Learned estimates of DFT results for possibly hypothetical materials

Calculations on amorphous Sb$_{36}$Ag$_{25}$S$_{24}$Te$_{15}$ with ML-r2SCAN+rVV10 (remark: a learned potential made the glass) yield an elastic modulus of 31.1 GPa.